Estimated by a model fitted to DFT

Calculations on a C-on-S substitution next to a Ti-on-W substitution in 2H-WS<sub>2</sub> with ML-predicted HSE yield a pairing energy (Fermi level at the conduction band minimum, positive if bound) of -1.15 eV.

Calculations on Cd on Al's site next to Se on As's site in zinc-blende AlAs in F-43m with surrogate HSE yield a pairing energy (Cd<sub>Al</sub><sup>1-</sup> + Se<sub>As</sub><sup>1+</sup> → (Cd<sub>Al</sub>–Se<sub>As</sub>)<sup>0</sup>, positive if bound) of 0.65 eV.